Q: What does ML-r²SCAN+rVV10 give for orthorhombic S₅Sb₂As₂ (110) (Cmce, no. 64) (from the bulk band edges)?
A: The E_vac − E_VBM is 5.46 eV.

Q: What does ML-r²SCAN give for tetragonal SrNdGaO₄ (100) (I4mm, no. 107) (from the bulk band edges) (remark: 4f levels left out)?
A: The E_vac − E_VBM is 4.84 eV.

Q: What does ML-r²SCAN+rVV10 give for the (201) surface of P2S3 (C2/m) (from the bulk band edges)?
A: The E_vac − E_VBM is 5.62 eV.

Q: What does ML-HSE06 give for hexagonal Bi₄Te₃Se₃ (112̄0) (P6₁, no. 169) (from the bulk band edges)?
A: The E_vac − E_VBM is 5.26 eV.